Machine-learning estimates, not calculations

With estimated r²SCAN+rVV10, we obtain for rhombohedral PdCoO$_{2}$ (0001) on rhombohedral Sb (0001) a work of separation of 2.68 J/m^2.
Calculations on marcasite-type CuSe$_{2}$ (010) on hexagonal Hf$_{3}$Al$_{3}$C$_{5}$ (0001) with estimated r²SCAN+rVV10 yield a work of separation of 2.34 J/m^2.
With estimated r²SCAN+rVV10, we obtain for cubic SrZrO$_{3}$ (110) on tetragonal Th$_{2}$N$_{2}$Te (103) a work of separation of 1.59 J/m^2.
With estimated r²SCAN+rVV10, we obtain for cubic BAs (111)A on rhombohedral Ba$_{2}$NF (01$\bar{1}$2) a work of separation of 0.53 J/m^2.
With estimated r²SCAN+rVV10, we obtain for B2 HoMg (110) on cubic Cu$_{3}$Au (111) a work of separation of 2.84 J/m^2.
Calculations on cubic NiMnSb (110) on hexagonal Ni$_{3}$N (11$\bar{2}$1) with estimated r²SCAN+rVV10 yield a work of separation of 3.07 J/m^2.
Calculations on cubic LaS (100) on rock-salt InTe (100) with estimated r²SCAN+rVV10 yield a work of separation of 1.19 J/m^2.
With estimated r²SCAN+rVV10, we obtain for cubic PdCu$_{3}$ (100) on rhombohedral CdCN$_{2}$ (01$\bar{1}$2) (remark: this method failed a lab check: work of separation) a work of separation of 1.27 J/m^2.
With estimated r²SCAN+rVV10, we obtain for Mg(0001) on Sr-ended SrSnO3(010) (orthorhombic perovskite structure) (remark: this method failed a lab check: a work of adhesion's change between two substrates) a work of separation of 0.81 J/m^2.
Calculations on hexagonal CuS (0001) on monoclinic Pt$_{5}$Se$_{4}$ (001) with estimated r²SCAN+rVV10 yield a work of separation of 1.03 J/m^2.
Calculations on orthorhombic InI (010) on orthorhombic BaCl$_{2}$ (100) with estimated r²SCAN+rVV10 yield a work of separation of 0.25 J/m^2.
Calculations on orthorhombic P (010) on monoclinic Sc$_{2}$Si$_{2}$O$_{7}$ (010) with estimated r²SCAN+rVV10 yield a work of separation of 0.45 J/m^2.
Calculations on tetragonal BaSe$_{3}$ (001) on tetragonal SrWO$_{4}$ (001) with estimated r²SCAN+rVV10 yield a work of separation of 0.48 J/m^2.
Calculations on a CuZn (110) coating on Sr-terminated SrZrO$_{3}$ (101) with estimated r²SCAN+rVV10 (remark: this method failed a lab check: a work of adhesion's change between two substrates) yield a work of separation of 1.08 J/m^2.
Calculations on cubic Ir (100) on MAX-phase Ti$_{2}$GaN (10$\bar{1}$1) with estimated r²SCAN+rVV10 yield a work of separation of 4.9 J/m^2.
With estimated r²SCAN+rVV10, we obtain for monoclinic ZrSe$_{3}$ (001) on antifluorite K$_{2}$S (111) a work of separation of 0.29 J/m^2.
With estimated r²SCAN+rVV10, we obtain for hcp Os (0001) on cubic BeSe (111)A (remark: this method failed a lab check: work of separation) a work of separation of 1.97 J/m^2.
Calculations on Pm-3m YZn(100) on P41212 SiO2(001) with estimated r²SCAN+rVV10 (remark: this method failed a lab check: work of separation) yield a work of separation of 3.33 J/m^2.
Calculations on orthorhombic SrSn (010) on cubic RuGe (110) with estimated r²SCAN+rVV10 (remark: this method failed a lab check: work of separation) yield a work of separation of 1.49 J/m^2.
Calculations on a Pt (001) coating on AlF$_{3}$ (10$\bar{1}$0) with estimated r²SCAN+rVV10 (remark: this method failed a lab check: a work of adhesion's change between two substrates) yield a work of separation of 0.23 J/m^2.
With estimated r²SCAN+rVV10, we obtain for rhombohedral HgIn (01$\bar{1}$2) on cubic MgAu (110) a work of separation of 1.39 J/m^2.
With estimated r²SCAN+rVV10, we obtain for a TiAl (101) coating on CaMoO$_{4}$ (001) (remark: this method failed a lab check: a work of adhesion's change between two substrates) a work of separation of 2.02 J/m^2.
With estimated r²SCAN+rVV10, we obtain for cubic LaSn$_{3}$ (110) on bcc Ta (100) a work of separation of 3.19 J/m^2.
Calculations on CuZn(110) on WB(112) (α-MoB structure) with estimated r²SCAN+rVV10 (remark: this method has passed no lab check, and failed one on pairs that react) yield a work of separation of 3.2 J/m^2.